| Formula | Symmetry | System | Theory | Remark | Result |
|---|---|---|---|---|---|
| EuSnCl<sub>7</sub> | No. 4 | - | ML-r2SCAN meta-GGA | without LO-TO splitting | highest-frequency Γ mode without LO–TO splitting 327 cm-1 |
| Hg<sub>2</sub>Sn<sub>2</sub>Sb<sub>3</sub>P | No. 5 | (11-1) surface | ML-r2SCAN meta-GGA | - | surface energy 0.36 J m-2 |
| La<sub>4</sub>NpVFeSnO<sub>12</sub> | No. 1 | - | ML-r²SCAN+U | - | bulk modulus B 137 GPa |
| melt-quenched amorphous Si–Te–Se (38 at.% Si, 37 at.% Te and 25 at.% Se) | - | - | ML-r²SCAN+D3 | a learned potential made the glass | predicted gap without tail states 1.66 eV |
| amorphous SiO<sub>2</sub>/HfO<sub>2</sub> interface modified by an oxide layer of 75 at.% Tb and 25 at.% Ti on a cation basis | - | - | ML-r2SCAN meta-GGA | a learned potential made the glass; this method failed a lab check; the HfO2 is largely crystalline | threshold voltage shift -0.299 V |
| Li<sub>2</sub>SiO<sub>3</sub> | No. 15 | (101) surface, from the bulk band edges | ML-HSE06 hybrid DFT | - | ionisation energy 7.37 eV |
| KTlBiF6 | Pmmm | - | ML-HSE06 hybrid DFT | - | predicted energy gap 3.07 eV |
| Ti<sub>3</sub>HfIn<sub>2</sub>C<sub>2</sub> | No. 156 | (11-20) surface | ML-DFT (PBEsol) | - | surface energy 2.19 J m-2 |
| P<sub>8</sub>O | No. 29 | - | ML-r2SCAN meta-GGA | - | elastic shear modulus 13.5 GPa |
| Zr<sub>2</sub>InN(0001) (P6<sub>3</sub>/mmc)/BaO<sub>2</sub>H<sub>2</sub>(001) (P2<sub>1</sub>/c) contact | - | - | ML-r²SCAN+rVV10 with HSE06 band edges | this method failed a lab check | φ<sub>Bn</sub> 1.60 eV |
| La<sub>3</sub>Mn<sub>7</sub>Sn<sub>4</sub> | No. 12 | - | ML-HSE06 hybrid DFT | - | predicted energy gap 0.00 eV |
| In<sub>0.625</sub>Ga<sub>0.375</sub>As<sub>0.25</sub>P<sub>0.75</sub>/Si<sub>1−x</sub>Ge<sub>x</sub> (x = 0.96875) grown on InP(001) | - | - | ML-HSE06 + SOC | this method failed a lab check | ΔE<sub>v</sub> (In<sub>0.625</sub>Ga<sub>0.375</sub>As<sub>0.25</sub>P<sub>0.75</sub> relative to Si<sub>0.03125</sub>Ge<sub>0.96875</sub>) -0.83 eV |
| melt-quenched amorphous B<sub>0.71</sub>P<sub>0.29</sub>O<sub>x</sub> | - | - | ML-r²SCAN+rVV10 | a learned potential made the glass | Young modulus 42.0 GPa |
| a-Sc<sub>0.7</sub>Ta<sub>0.3</sub>O<sub>1.8</sub> gate dielectric on ML MoS<sub>2</sub> | - | - | ML-r²SCAN with hybrid band edges | a learned potential made the glass; this method failed a lab check | ΔE<sub>c</sub> (Sc<sub>0.7</sub>Ta<sub>0.3</sub>O<sub>1.8</sub> relative to MoS<sub>2</sub>) 2.13 eV |
| ML SnS<sub>2</sub> contacted by CuZn(110) | - | - | ML-r²SCAN+rVV10 with HSE06 band edges | this method failed a lab check | φ<sub>Bn</sub> 0.66 eV |
| HfCoRhAl | No. 216 | - | ML-r2SCAN meta-GGA | - | elastic shear modulus 90 GPa |
| Fm-3m Mg2Si(110) on P6222 CrSi2(10-10), fit 2 | - | - | ML-r²SCAN+rVV10 with HSE06 band edges | - | ΔE<sub>v</sub> (Mg<sub>2</sub>Si relative to CrSi<sub>2</sub>) 0.10 eV |
| CuF2 | P21/c | (11-1) surface, from the bulk band edges | ML-r2SCAN meta-GGA | - | ionisation energy 7.25 eV |
| Hf5MgCu6Ir | P4/mmm | - | ML-r2SCAN meta-GGA | - | E<sub>form</sub> -0.24 eV per atom |
| P63/mmc MoSe2(0001) on Fm-3m LaN(100) | - | - | ML-r²SCAN+rVV10 with HSE06 band edges | - | ΔE<sub>v</sub> (MoSe<sub>2</sub> relative to LaN) -0.64 eV |
| FrBiF<sub>6</sub> | No. 148 | - | ML-HSE06 hybrid DFT | - | predicted energy gap 5.18 eV |
| ScGe<sub>5</sub> | No. 71 | - | ML-r2SCAN meta-GGA | - | E<sub>form</sub> -0.11 eV per atom |
| Sr<sub>2</sub>Mg<sub>3</sub>S<sub>5</sub> | No. 13 | - | ML-r²SCAN+rVV10 | - | m<sub>h</sub>* 1.04 m_e |
| LiBiO<sub>2</sub> | No. 72 | - | ML-HSE06 hybrid DFT | - | predicted energy gap 2.98 eV |